Estimates for ideal, clean interfaces

Ca2Sn (100) [Pnma]/KSmS2 (0001) [R-3m] stack | surrogate r2SCAN+rVV10 | work of separation (WoS) 0.82 J/m²
R-3m Bi4Se3(0001) on I4/mmm TiGa3(112) | surrogate r2SCAN+rVV10 | work of separation (WoS) 0.84 J/m²
LuRh2 (110) [Fd-3m]/Bi2Sn2O7 (110) [Fd-3m] stack | surrogate r2SCAN+rVV10 (remark: this method failed a lab check: work of separation) | work of separation (WoS) 2.61 J/m²
rock salt-structured VC (110) covered by Cu3Au (111) | surrogate r2SCAN+rVV10 (remark: this method has passed no lab check, and failed one on pairs that react) | interfacial cleavage energy 3.39 J/m²
I222 Ag2BaSnS4(001) on Pbca HfO2(001) | surrogate r2SCAN+rVV10 | work of separation (WoS) 0.81 J/m²
Ru2Si (010) [Pnma]/PdAs2 (110) [Pa-3] stack | surrogate r2SCAN+rVV10 | work of separation (WoS) 2.62 J/m²
ZrGe2 (010) [Cmcm]/Nb3Sn (100) [Pm-3n] stack | surrogate r2SCAN+rVV10 | work of separation (WoS) 3.83 J/m²
La2BiO2 (103) [I4/mmm]/TmMg (100) [Pm-3m] stack | surrogate r2SCAN+rVV10 | work of separation (WoS) 2.07 J/m²
YRh2 (110) [Fd-3m]/ZnP2 (001) [P4_32_12] stack | surrogate r2SCAN+rVV10 (remark: this method failed a lab check: work of separation) | work of separation (WoS) 2.35 J/m²
NbGe2 (0001) [P6_222]/GaPO4 (0001) [P3_121] stack | surrogate r2SCAN+rVV10 (remark: this method failed a lab check: work of separation) | work of separation (WoS) 2.23 J/m²
CaTi2O4 (001) [Cmcm]/CaO (100) [Fm-3m] stack | surrogate r2SCAN+rVV10 (remark: this method failed a lab check: work of separation) | work of separation (WoS) 0.93 J/m²
HfSi (110) [Pnma]/Cu3TaSe4 (100) [P-43m] stack | surrogate r2SCAN+rVV10 (remark: this method failed a lab check: work of separation) | work of separation (WoS) 1.26 J/m²
Fm-3m NiO(100) on P4/nmm TmOI(001) | surrogate r2SCAN+rVV10 | work of separation (WoS) 0.42 J/m²
MnSb (10-10) [P6_3/mmc]/NbSe3 (001) [P2_1/m] stack | surrogate r2SCAN+rVV10 | work of separation (WoS) 0.79 J/m²
Pt (111) [Fm-3m]/Ca4P2O (001) [I4/mmm] stack | surrogate r2SCAN+rVV10 (remark: this method failed a lab check: work of separation) | work of separation (WoS) 2.15 J/m²
RbTbSe2 (0001) [R-3m]/ThSiO4 (100) [I4_1/amd] stack | surrogate r2SCAN+rVV10 | work of separation (WoS) 0.27 J/m²
P63/mmc CaIn2P2(0001) on Pmn21 Ag3PS4(100) | surrogate r2SCAN+rVV10 | work of separation (WoS) 1.26 J/m²
Ag (111) [Fm-3m]/WS2 (0001) [P6_3/mmc] stack | surrogate r2SCAN+rVV10 (remark: this method failed a lab check: work of separation) | work of separation (WoS) 0.66 J/m²
rock salt-structured LiCl (001) covered by CuAu (101) | surrogate r2SCAN+rVV10 (remark: this method failed a lab check: a work of adhesion's change between two substrates) | interfacial cleavage energy 0.4 J/m²
IrO2 (101) [P4_2/mnm]/Ag2ZnSiO4 (010) [Pc] stack | surrogate r2SCAN+rVV10 (remark: this method failed a lab check: work of separation) | work of separation (WoS) 1.49 J/m²
SrNb4O6 (001) [P4/mmm]/TaN (100) [Fm-3m] stack | surrogate r2SCAN+rVV10 | work of separation (WoS) 1.29 J/m²
P63/mmc Cd(0001) on Pnma IrGe(011) | surrogate r2SCAN+rVV10 | work of separation (WoS) 1.65 J/m²
TaIr3 (110) [Pm-3m]/Hf (10-11) [P6_3/mmc] stack | surrogate r2SCAN+rVV10 | work of separation (WoS) 6.06 J/m²
ThSe (100) [Fm-3m]/ZnS (100) [F-43m] stack | surrogate r2SCAN+rVV10 (remark: this method failed a lab check: work of separation) | work of separation (WoS) 1.05 J/m²
P-4m2 AlInP2(100) [zincblende (110)] on Fm-3m CaF2(110) | surrogate r2SCAN+rVV10 | work of separation (WoS) 1.25 J/m²
rutile-structured RuO2 (101) covered by NiAl (110) | surrogate r2SCAN+rVV10 (remark: this method has passed no lab check, and failed one on pairs that react) | interfacial cleavage energy 2.96 J/m²
Tm (0001) [P6_3/mmc]/Ti2GaN (0001) [P6_3/mmc] stack | surrogate r2SCAN+rVV10 | work of separation (WoS) 3.47 J/m²
V2Se9 (110) [C2/c]/AlAs (110) [F-43m] stack | surrogate r2SCAN+rVV10 | work of separation (WoS) 0.52 J/m²
Ti3AlC (100) [Pm-3m]/PdGa (110) [P2_13] stack | surrogate r2SCAN+rVV10 | work of separation (WoS) 3.09 J/m²
LaMg2 (100) [Fd-3m]/AgGaSe2 (101) [I-42d] stack | surrogate r2SCAN+rVV10 (remark: this method failed a lab check: work of separation) | work of separation (WoS) 2.21 J/m²
Ti3AlN (110) [Pm-3m]/Ag (100) [Fm-3m] stack | surrogate r2SCAN+rVV10 | work of separation (WoS) 3.14 J/m²
Co (10-10) [P6_3/mmc]/V2B3 (111) [Cmcm] stack | surrogate r2SCAN+rVV10 | work of separation (WoS) 3.95 J/m²